ML-r2SCAN+U predicts that Mo$_{15}$Ca$_{8}$O$_{32}$Se (P1) has a highest phonon frequency ω$_{max}$ of 681 cm-1.
ML-r2SCAN+rVV10 gives Bi$_{2}$OSe$_{2}$ (C2/m) a highest phonon frequency ω$_{max}$ of 576 cm-1.